Estimates, from a fitted model

For each compound: ML-estimated work function [eV]; ML-estimated coefficient of thermal expansion [10⁻⁶/K]
AlH5CBr3N2 (#38): 5.0, 28.6
Cd3PbS: 4.3, 19.2
ZrO1.85Se0.15: 4.8, 7.5